1. Ru3Lu on amorphous ZrO2 with 4.5 O/nm² between them: ML-DFT-r2SCAN (remark: a learned potential made the glass; this method failed a lab check) gate electrode EWF 4.2 eV
2. AuNb on top of Al2O3, with 7 O/nm² at the interface: ML-DFT-r2SCAN (remark: a learned potential made the glass; this method failed a lab check) gate electrode EWF 5.4 eV
3. CdFe on top of SiO2: ML-DFT-r2SCAN (remark: a learned potential made the glass; this method failed a lab check) gate electrode EWF 3.8 eV
4. Cr3Zn on top of Al2O3: ML-DFT-r2SCAN (remark: a learned potential made the glass; this method failed a lab check) gate electrode EWF 4.0 eV
5. crystalline Hf3WC4 on amorphous Al2O3 with 7 O/nm² between them: ML-DFT-r2SCAN (remark: a learned potential made the glass; this method failed a lab check) gate electrode EWF 4.2 eV
6. Cr3Nb on amorphous HfO2: ML-DFT-r2SCAN (remark: a learned potential made the glass; this method failed a lab check) gate electrode EWF 3.8 eV
7. largely disordered AgZr on amorphous ZrO2: ML-DFT-r2SCAN (remark: a learned potential made the glass; this method failed a lab check) gate electrode EWF 3.6 eV
8. largely disordered CaPt on top of HfO2, with 2 O/nm² at the interface: ML-DFT-r2SCAN (remark: a learned potential made the glass; this method failed a lab check) gate electrode EWF 3.6 eV
9. Mo3Ga on top of Al2O3: ML-DFT-r2SCAN (remark: a learned potential made the glass; this method failed a lab check) gate electrode EWF 4.1 eV
10. crystalline Hf3YN4 on top of HfSiO4: ML-DFT-r2SCAN (remark: a learned potential made the glass; this method failed a lab check) gate electrode EWF 4.5 eV
11. WLa on top of SiO2: ML-DFT-r2SCAN (remark: a learned potential made the glass; this method failed a lab check) gate electrode EWF 3.0 eV
12. crystalline RuHfC2 on top of ZrO2, with 2 O/nm² at the interface: ML-DFT-r2SCAN (remark: a learned potential made the glass; this method failed a lab check) gate electrode EWF 3.8 eV
13. RuLa on top of Al2O3: ML-DFT-r2SCAN (remark: a learned potential made the glass; this method failed a lab check) gate electrode EWF 3.3 eV
14. crystalline Zr3LuC4 on amorphous HfO2: ML-DFT-r2SCAN (remark: a learned potential made the glass; this method failed a lab check) gate electrode EWF 3.5 eV
15. Zr3Ni on top of ZrO2: ML-DFT-r2SCAN (remark: a learned potential made the glass; this method failed a lab check) gate electrode EWF 3.7 eV
16. RuW on top of ZrO2: ML-DFT-r2SCAN (remark: a learned potential made the glass; this method failed a lab check) gate electrode EWF 4.2 eV
17. Ni3Ta on top of Al2O3: ML-DFT-r2SCAN (remark: a learned potential made the glass; this method failed a lab check) gate electrode EWF 4.2 eV
18. MoSc on top of ZrO2, with 4.5 O/nm² at the interface: ML-DFT-r2SCAN (remark: a learned potential made the glass; this method failed a lab check) gate electrode EWF 3.5 eV
19. CdPt on amorphous HfO2: ML-DFT-r2SCAN (remark: a learned potential made the glass; this method failed a lab check) gate electrode EWF 4.3 eV
20. Zr3Sb on amorphous SiO2: ML-DFT-r2SCAN (remark: a learned potential made the glass; this method failed a lab check) gate electrode EWF 3.9 eV
21. PbW on top of Al2O3: ML-DFT-r2SCAN (remark: a learned potential made the glass; this method failed a lab check) gate electrode EWF 4.2 eV
22. Bi3Nb on top of HfO2: ML-DFT-r2SCAN (remark: a learned potential made the glass; this method failed a lab check) gate electrode EWF 4.4 eV
23. crystalline MoSrC2 on top of ZrO2: ML-DFT-r2SCAN (remark: a learned potential made the glass; this method failed a lab check) gate electrode EWF 3.6 eV
24. crystalline AgNi on amorphous Al2O3 with 4.5 O/nm² between them: ML-DFT-r2SCAN (remark: a learned potential made the glass; this method failed a lab check) gate electrode EWF 5.7 eV